Estimated by a model fitted to DFT

Task: estimate the ML-r2SCAN+rVV10 result for R-3c LaCuO3(11-20) on Pnma La2TiO5(001) (remark: this method failed a lab check: work of separation).
Answer: ideal work of separation (W_sep) 1.79 J m⁻²

Q: What does ML-r2SCAN+rVV10 give for SrHg(100) on NiAl(110)?
A: The ideal work of separation (W_sep) is 1.9 J m⁻².

Task: estimate the ML-r2SCAN+rVV10 result for P2/c GdTaO4(001) on P42/nmc ZrO2(100).
Answer: ideal work of separation (W_sep) 1.63 J m⁻²

Task: estimate the ML-r2SCAN+rVV10 result for Zr(0001) on HfSi(210) (FeB structure) (remark: this method has passed no lab check, and failed one on pairs that react).
Answer: separation work 3.78 J m⁻²

Q: What does ML-r2SCAN+rVV10 give for wurtzite CuI(10-10) on V2O5(001)?
A: The ideal work of separation (W_sep) is 0.35 J m⁻².

Q: What does ML-r2SCAN+rVV10 give for I4/mcm CuAl2(110) on R-3c GaF3(0001) (remark: this method failed a lab check: work of separation)?
A: The ideal work of separation (W_sep) is 1.95 J m⁻².

Q: What does ML-r2SCAN+rVV10 give for tetragonal YSi2(103) on LuS(100)?
A: The ideal work of separation (W_sep) is 1.39 J m⁻².

Q: What does ML-r2SCAN+rVV10 give for Bi(0001) on MgSe(100) (remark: this method failed a lab check: work of separation)?
A: The ideal work of separation (W_sep) is 0.37 J m⁻².

Task: estimate the ML-r2SCAN+rVV10 result for La2O2S(01-11) on ZnAs2(100).
Answer: ideal work of separation (W_sep) 0.52 J m⁻²

Q: What does ML-r2SCAN+rVV10 give for CoSi2(111) on Cu(110)?
A: The ideal work of separation (W_sep) is 3.1 J m⁻².

Q: What does ML-r2SCAN+rVV10 give for SrMg(110) on δ-NbN(100)?
A: The ideal work of separation (W_sep) is 1.51 J m⁻².

Task: estimate the ML-r2SCAN+rVV10 result for Nb3Sn(100) on Gd3NbO7(010) (remark: this method failed a lab check: work of separation).
Answer: ideal work of separation (W_sep) 1.58 J m⁻²

Q: What does ML-r2SCAN+rVV10 give for CoAl(100) on NaCl(110) (remark: this method failed a lab check: work of separation)?
A: The ideal work of separation (W_sep) is 1.07 J m⁻².

Q: What does ML-r2SCAN+rVV10 give for Fd-3m Bi2Ir2O7(110) on C2/m Ta2Te3(20-1)?
A: The ideal work of separation (W_sep) is 0.81 J m⁻².

Task: estimate the ML-r2SCAN+rVV10 result for WSi2(001) on CsH(100) (remark: this method failed a lab check: work of separation).
Answer: ideal work of separation (W_sep) 0.46 J m⁻²

Task: estimate the ML-r2SCAN+rVV10 result for Cr3Si(111) on TaC(100).
Answer: ideal work of separation (W_sep) 4.15 J m⁻²

Q: What does ML-r2SCAN+rVV10 give for NbSe2(0001) on VN(100)?
A: The ideal work of separation (W_sep) is 1.32 J m⁻².

Task: estimate the ML-r2SCAN+rVV10 result for Ti3InN(100) on TiRu(110).
Answer: ideal work of separation (W_sep) 4.03 J m⁻²

Task: estimate the ML-r2SCAN+rVV10 result for hexagonal NbN(10-12) on MgAl2O4(100) (remark: this method failed a lab check: work of separation).
Answer: ideal work of separation (W_sep) 3.69 J m⁻²

Task: estimate the ML-r2SCAN+rVV10 result for cubic La(110) on Ti2GaC(0001).
Answer: ideal work of separation (W_sep) 2.63 J m⁻²

Q: What does ML-r2SCAN+rVV10 give for Rh2P(100) on LaCd(111)?
A: The ideal work of separation (W_sep) is 4.24 J m⁻².

Q: What does ML-r2SCAN+rVV10 give for Nb6C5(11-1) on ZnO(10-10) (remark: this method failed a lab check: work of separation)?
A: The ideal work of separation (W_sep) is 2.9 J m⁻².

Q: What does ML-r2SCAN+rVV10 give for SnO(001) on InSbS3(001)?
A: The ideal work of separation (W_sep) is 0.28 J m⁻².

Task: estimate the ML-r2SCAN+rVV10 result for HfTe2(0001) on Ti8Se3(001).
Answer: ideal work of separation (W_sep) 1.18 J m⁻²

Task: estimate the ML-r2SCAN+rVV10 result for ZrAl3(001) on cubic CuI(100) (remark: this method failed a lab check: work of separation).
Answer: ideal work of separation (W_sep) 0.87 J m⁻²

Task: estimate the ML-r2SCAN+rVV10 result for Pm-3m TbMg(110) on I4/mmm WSi2(101).
Answer: ideal work of separation (W_sep) 3.08 J m⁻²

Task: estimate the ML-r2SCAN+rVV10 result for UO3(110) on cubic GeTe(110).
Answer: ideal work of separation (W_sep) 0.76 J m⁻²

Task: estimate the ML-r2SCAN+rVV10 result for Ti3SiC2(0001) on Co2FeAl(110).
Answer: ideal work of separation (W_sep) 4.7 J m⁻²

Task: estimate the ML-r2SCAN+rVV10 result for F-43m InSb(110) on F-43m GaN(100).
Answer: ideal work of separation (W_sep) 2.09 J m⁻²

Task: estimate the ML-r2SCAN+rVV10 result for Mo3Ge(100) on BaGeF6(10-10) (remark: this method failed a lab check: work of separation).
Answer: ideal work of separation (W_sep) 0.87 J m⁻²

Task: estimate the ML-r2SCAN+rVV10 result for Zn(0001) on BaS3(001) (remark: this method failed a lab check: work of separation).
Answer: ideal work of separation (W_sep) 0.6 J m⁻²

Task: estimate the ML-r2SCAN+rVV10 result for Mo2B(001) on CuAu3(100).
Answer: ideal work of separation (W_sep) 4.42 J m⁻²